Estimated by a model fitted to DFT

crystal & space group & case & method & remark & result \\
\hline
o-HfO2 & Pca21 & first-neighbour pair formed by substitutional Mn on the Hf site and a single Sn atom replacing Hf & ML-estimated HSE06 & shallow levels aren't counted & ε(0/-1) above the valence band maximum 2.14 eV \\
β-Si3N4 & - & Ti on the Si sublattice directly beside Ga substituting for Si & estimated HSE06 & shallow levels aren't counted & -1/-2 level, VBM-referenced 4.27 eV \\